Estimates, from a fitted model

For each compound: ML-estimated lattice constant c [nm]; ML-estimated ΔH_f [eV/atom]
Ta2RuC (P63/mmc) is 0.92, -0.52
trigonal Nb₂Ba₅Pb₃S₁₆ (No. 164) is 1.15, -1.38
tetragonal TbIO (No. 129) is 0.95, -3.00
tetragonal Pd₂Si₃ (No. 116) is 0.93, -0.39
SmBe2Bi2 (P-3m1) is 0.70, -0.30
tetragonal AsGaPd₅ (No. 123) is 0.68, -0.48
Nb2O8I (I422) is 0.83, -1.95
hexagonal TiCr₂AlN₂ (No. 194) is 1.50, -0.96
hexagonal Ta₂FeN (No. 194) is 0.88, -0.65
tetragonal CaGa₄Ge₃ (No. 123) is 0.93, -0.24
SrLuClO (P4/nmm) is 1.81, -2.68
Cs3Bi0.39Sb1.61Br9 (P-3m1) is 0.98, -1.31
rhombohedral Ag₀.₁Na₀.₉ScS₂ (No. 166) is 2.53, -1.92
rhombohedral MnPOSe₂ (No. 148) is 1.62, -0.95
hexagonal Li₃W₂I₉ (No. 194) is 1.62, -0.68
hexagonal Ca₂P₃Pb₃NO₁₂ (No. 176) is 0.81, -2.29
hexagonal CeNiSi (No. 189) is 0.64, -0.77
hexagonal Na₀.₆₆₇₄Li₀.₀₄₂₆Mg₂.₀₅Al₄.₆₂Si₁.₁₆Fe₀.₂₆O₁₂ (No. 176) is 1.06, -3.25
hexagonal Ti₅Ge₃O (No. 193) is 0.59, -1.20
tetragonal YFe₁.₆₈Ni₀.₃₂Si₂ (No. 139) is 1.20, -0.67
rhombohedral YbMo₆O₈ (No. 148) is 0.95, -1.95
hexagonal Ti₂.₉₈Al₀.₉₂₅₄Re₀.₀₃₈₆Si₀.₀₅₆ (No. 194) is 0.53, -0.28
trigonal Rb₂In₆Si₃Te₁₄ (No. 164) is 1.18, -0.44